Output of a DFT surrogate for possibly hypothetical materials.

[ML-r2SCAN meta-GGA] Mn6Sn3Ge2C in P63/mmc: smallest eigenvalue of the unscreened plasma frequency tensor = 2.85 eV
[ML-r2SCAN meta-GGA] Ca₆AuIn in I4/mmm, No. 139: smallest eigenvalue of the unscreened plasma frequency tensor = 3.56 eV
[ML-r2SCAN meta-GGA] SrYbMgGa₄Ge in Pm, No. 6: smallest eigenvalue of the unscreened plasma frequency tensor = 2.01 eV
[ML-r2SCAN meta-GGA] Ta₂Pd₄InSn in P-3m1, No. 164: smallest eigenvalue of the unscreened plasma frequency tensor = 2.77 eV
[ML-r2SCAN meta-GGA] Ge2IrO6 in P-421m: smallest eigenvalue of the unscreened plasma frequency tensor = 0.75 eV
[ML-r²SCAN+rVV10] Y₈CO₃S₃ in R-3m, No. 166: smallest eigenvalue of the unscreened plasma frequency tensor = 2.31 eV
[ML-r2SCAN meta-GGA] LaAuZn₂ in C2/m, No. 12: smallest eigenvalue of the unscreened plasma frequency tensor = 3.29 eV
[ML-r2SCAN meta-GGA] Cu₃Ni₂As₈Pd₃Au₄ in P-4m2, No. 115: smallest eigenvalue of the unscreened plasma frequency tensor = 3.78 eV